Estimates, from a fitted model

# ML-estimated enthalpy of formation ΔH_f [eV/atom]; ML-estimated thermal conductivity [W/mK]; ML-estimated Debye temperature [K]; ML-estimated volume per atom [Å³ per atom]
Rb8Zn3Fe2Cl18 | -1.83 0.74 187 27.9
Co1.64Rh1.36O4 | -1.17 7.9 413 10.43
NbH5 | 0.05 16.0 398 7.77
BC3 | 0.16 72 797 9.68
Zr2C | -0.82 33.1 397 16.96
Zn2SiS4 | -0.97 3.13 340 20.4
FeI3 | -0.30 1.11 120 35.6
NaICl2 | -1.13 0.84 137 30.4
NdOs2 | -0.14 9.8 203 18.66
Ba2La15Ge13 | -0.90 0.89 233 29.9
LuVFe6Pd | -0.15 11.0 355 13.73
HfAl1.86Zn1.14 | -0.44 55 410 16.68
GeO4Pb2 | -1.52 1.61 224 17.07
Br4Pt | -0.36 1.39 126 28.3
FeAg2SnSe4 | -0.31 0.72 179 25.8
Re0.07W0.93O3 | -2.14 6.6 382 13.91
NaY10Ge11 | -0.89 9.1 338 22.6
PrTa5S14 | -1.22 1.29 267 20.6
GaBTa | -0.46 27.6 424 12.64
HfAl2.4Zn0.6 | -0.44 37.5 421 16.94
Er2Tl | -0.43 7.9 178 26.7
CrSbO3 [R-3c] | -1.89 3.41 454 11.78
Cl6Cs2LiLu | -2.49 0.78 192 28.4
IrGe2 | -0.29 18.0 255 16.71
La2Lu2GdPO10 | -3.72 1.76 392 13.90
cubic Na2Se0.94O0.06 [Fm-3m] | -1.21 3.62 280 25.2
NbO0.106N0.954 | -1.22 26.0 462 10.84
Eu3Au | -0.52 3.33 129 36.3
CsKO | -1.26 1.16 161 26.1
TaRh2 | -0.55 11.3 315 14.86
Sm3ErGa3Sb7 | -0.80 8.6 232 25.9
Tl6As4S9 | -0.30 0.70 148 26.1